Rough figures, taken from calculations and perturbed at random.

Q: What is the approximate DFT-r2SCAN migration barrier E$_{m}$ in the [0 1 0] direction for Sn migration by the vacancy mechanism in Al2O3 (C2/m, θ-phase, on Al's site, paired with a vacancy of Al, charge -2) (remark: The r2SCAN search in the smaller supercell gave a path whose top lies 0.3 eV above this path's highest saddle in that same cell)? A: 2.81 eV.
For a system consisting of the H–vacancy complex ($\mathrm{H_{i}}$–$\mathrm{v_{Si}}$) in sinoite (disilicon dinitride oxide) (remark: the host may rearrange around v_Si–H_i(0); the host may rearrange around v_Si–H_i(-1); v_Si–H_i(0) may not be converged), the approximate DFT-HSE06 metastable (0/1-) defect level above the top of the valence band is about 2.05 eV.
Approximate DFT-r2SCAN | S migration by the interstitial mechanism in Al2O3 (C2/m, θ-phase, charge 0) | 3D migration energy E$_{m}$ (upper bound) | about 2.85 eV
The approximate r2SCAN (VASP, relaxed) prediction for the E$_{seg}$ (bulk → site) of substitutional S on Si site 2, coordinated by 5 Ti and 1 Si, on the film side of the interface between Si and amorphous Ti$_{0.50}$Si$_{0.50}$ (wide sample 8) is about -3.44 eV.
With exchange and correlation described by approximate DFT-HSE06, the binding energy E$_{b}$ for neutral pair from neutral constituents (energy cost of separating the pair) for the H–Sc complex ($\mathrm{H_{i}}$–$\mathrm{Sc_{Ti}}$) in antiferrodistortive STO (remark: sensitive to the host's soft mode; the perfect host can distort, which the reference lacks) is about 3.15 eV.
As for the Pt(F) alloy at 600 K, the segregation energy at the most favorable site with approximate DFT-r2SCAN comes out at -0.7 eV.
